Calculated results with some random noise added

According to approximate DFT-r2SCAN, Mn migration by the interstitial mechanism in InGaZnO4 (space group P2/m) (ordered crystalline, charge +2, unpaired electrons: 5) (remark: In r2SCAN a form with the displaced host atom further from the guest, or the host further rearranged, lies up to 0.4 eV below the lowest compact form) has a migration energy (Em) parallel to [0 1 0] of 0.41 eV.